Estimates from a network trained on simulations.

monolayer WSi₂N₄ in contact with Td-WTe₂
functional: ML-r²SCAN+rVV10 with HSE06 band edges
remark: this method failed a lab check
barrier height ΦBn: 1.6 eV

monolayer GaS in contact with VSe₂
functional: ML-r²SCAN+rVV10 with HSE06 band edges
remark: this method failed a lab check
barrier height ΦBn: 1.6 eV

monolayer WSi2N4 on Os(0001)
functional: ML-r²SCAN+rVV10 with HSE06 band edges
remark: this method failed a lab check
barrier height ΦBn: 1.6 eV

monolayer phosphorene on Ru(0001)
functional: ML-r²SCAN+rVV10 with HSE06 band edges
remark: this method failed a lab check
barrier height ΦBn: 0.5 eV